crystal; symmetry; system; theory; remark; result
BWN₃; C2/c, No. 15; -; ML-r²SCAN; -; ΔH_f -0.59 eV per atom
Rb2Ca2SbP; P3m1; -; ML-r2SCAN+rVV10; -; predicted band gap 1.65 eV
cubic GaP (111)B/monoclinic LaNbO₄ (22-1) heterojunction; -; -; ML-r2SCAN+rVV10 with HSE06 band edges; -; ΔE_v (GaP relative to LaNbO₄) 3.31 eV
MoCaSrBaO₆; P2₁/m, No. 11; -; ML-r²SCAN; -; ΔH_f -2.91 eV per atom
Ti₄Ga₂Ba₃O₁₄; Im-3m, No. 229; -; ML-r²SCAN; without LO-TO splitting; highest phonon wavenumber at q = 0 (without LO–TO splitting) 780 cm-1
interface of InₓGa₁₋ₓAs (x = 0.8125) with In₀.₅Al₀.₅As₀.₇₅Sb₀.₂₅ grown on InP(001); -; -; ML-HSE06+SOC; this method failed a lab check; ΔE_v (In₀.₈₁₂₅Ga₀.₁₈₇₅As relative to In₀.₅Al₀.₅As₀.₇₅Sb₀.₂₅) -0.02 eV
Y₁₀Ni₂Ge₇Bi₂S₃; Cm, No. 8; -; ML-r²SCAN; -; ΔH_f -1.24 eV per atom
Be7Au; Pmmm; (102) surface; an ML model of the study of adsorption in HSE06 (starting from r2SCAN's structures); -; HSE06 ΔE_ads(H) -0.75 eV
Cd₂MgS₃ (310) surface; Cmc2₁, No. 36; from the bulk band edges; ML-HSE; -; E_vac − E_VBM 6.98 eV
Al₃Ca₄Si; Pmm2, No. 25; -; ML-r²SCAN; -; Drude plasma energy ħΩ_p 2.82 eV
Th₉CrGeTe₈WO₁₈; P2₁/c, No. 14; -; ML-r2SCAN+rVV10; -; bulk modulus 87 GPa
SiPtPbO₄; Imm2, No. 44; at a temperature of 300 K; ML-r²SCAN; -; lattice thermal conductivity κ_pure of isotopically pure material 2.68 W/m-K